Estimates, from a fitted model

Columns: ML-estimated resistivity [microhm-centimetres]; ML-estimated linear expansion coefficient [ppm/°C]
Eu1 Fe4 K1 Sb4: 185 21.8
Eu1 Ge2 Sc2: 121 13.0
As1 Cr1 Ge1: 225 13.7
O1 Zn2 Zr4: 113 10.2
Mg1 O1 Zr2: 49.5 9.1
Bi2 Y1: 45.6 15.1
TaCrGe: 200 10.6
B2 In1 Nb1: 32.7 8.1
C3 Er2 Nb4 Sc3: 69 7.5
CoSi0.97Pt0.03: 136 10.4
Cd1 Ce1 Ge1: 219 15.3
YbCo2As: 89 12.2
SiRu5B2: 84 8.6
Be2 Pd2 Sn1 Tb1 Ti1: 75 11.9
LaCrAs3 (Pbcm): 149 13.9
Sb3 Sr1 V1: 178 14.5
Ca1 Se3 V1: 440 15.6
Ba1 Ru2 Sb2 (I4/mmm): 61 12.4
DyNi2B2Nb: 46.1 8.9
NdAl1.47Si0.53: 60 11.6
Fe1 Rh2: 21.4 9.8
B5 Cu3 Pd9: 24.5 12.1
Ce1 P3 V1: 203 11.8
Yb3Ni: 61 20.8